Surrogate-model predictions

diamond cubic elemental silicon (space group Fd$\bar{3}$m, cubic), substitutional K impurity paired with the vanadium interstitial by estimated HSE06 hybrid DFT (remark: shallow levels aren't counted) → (+/0) thermodynamic transition level above the valence band edge 0.38 eV
theta-Al2O3, complex of P replacing an Al atom and an extra, interstitial C atom by ML-HSE06 → neutral-state association energy 2.96 eV
wurtzite AlN, W substituting for Al beside Ca substituting for Al by ML-HSE06 (remark: shallow levels aren't counted) → transition level above valence band (-1/-2) 5.36 eV
β-Ga2O3, nearest-neighbor pair of N at an O site and substitutional Al on the Ga sublattice by ML-estimated HSE06 → association energy for Al_Ga(0) + N_O(+3) → Al_Ga–N_O(+3) -0.31 eV
SiC (space group F-43m), 0 state of mobile interstitial Cr, 3C by surrogate r2SCAN → migration barrier 3.33 eV
C (space group Fd-3m), Si_C-Cl_i pair by surrogate HSE06 (remark: shallow levels aren't counted) → +1/0 ionization level above the VBM 2.98 eV
bixbyite Y2O3, mobile interstitial N in the +3 charge state by ML-r2SCAN → hopping barrier for long-range diffusion 1.1 eV
monoclinic HfO2, complex of a Cu atom occupying a Hf site and a Cr interstitial by estimated HSE06 (remark: shallow levels aren't counted) → -1/-2 ionization level above the VBM 3.71 eV
monoclinic ZrO2, extra K atom between lattice sites as a nearest neighbour of one Cl atom in place of a host O atom by estimated HSE06 → charge-neutral pair binding energy 0.56 eV
zinc-blende InP (space group F-43m), Ba_In substitutional defect immediately neighbouring the Cd-on-In substitution by ML-predicted HSE06 → binding energy in the neutral charge state 0.7 eV
NiSi2, Hf_Si–V_Si complex, fluorite-type by surrogate r2SCAN → activation energy for migration 1.89 eV
rutile TiO2, nearest-neighbor pair of titanium on the oxygen site and silicon at a titanium site by ML-predicted HSE06 (remark: shallow levels aren't counted) → energy of the +6/+4 transition below the conduction band bottom 1.56 eV
wurtzite BeO, C_O–V_O complex [+2] by ML-HSE06 → migration enthalpy 3.41 eV
zinc-blende GaAs, nearest-neighbor pair of a Mn_i interstitial and La at a Ga site by surrogate HSE06 → binding energy (positive if they attract) (La_Ga(0) + Mn_i(+2) → La_Ga–Mn_i(+2)) 0.21 eV
β-Si3N4 (space group P63/m), As on N's site next to Zr on Si's site by surrogate HSE06 → binding energy (positive if they attract) (Fermi level at mid-gap) -0.04 eV
Nb (space group Im-3m), Al migration by the vacancy mechanism, bcc, on Nb's site, paired with a vacancy of Nb by surrogate r2SCAN → migration energy 1 eV
HfZrO4 (space group Pc), Al-on-Zr substitution paired with Fe on the Zr sublattice at nearest-neighbour distance, an ordered alloy by surrogate HSE06 → charge-conserving binding energy for Al_Zr(-1) + Fe_Zr(-1) → Al_Zr–Fe_Zr(-2) 0.01 eV
hexagonal GaN, complex of Mo in place of one Ga atom and the N vacancy by ML-HSE06 → reaction energy gain for Mo_Ga(0) + v_N(-1) → Mo_Ga–v_N(-1) 2.18 eV
c-In2O3, Ca_In-Ge_In pair by ML-HSE06 → charge-conserving binding energy for Ca_In(0) + Ge_In(+1) → Ca_In–Ge_In(+1) 0.4 eV
α-quartz SiO2 (space group P3221), Cd_Si-Li_Si complex by surrogate HSE06 (remark: shallow levels aren't counted) → location of ε(-3/-4) above the valence band edge 4.89 eV
2H-WSe2 (space group P63/mmc), interstitial N next to interstitial vanadium (V, which isn't a vacancy) by ML-estimated HSE06 hybrid DFT → E_bind for neutral defects (positive means attraction) 1.73 eV
hexagonal La2O3, N on the O sublattice paired with N on the O sublattice at nearest-neighbour distance by surrogate HSE06 (remark: shallow levels aren't counted) → distance of the +6/+4 level below the conduction band 4.19 eV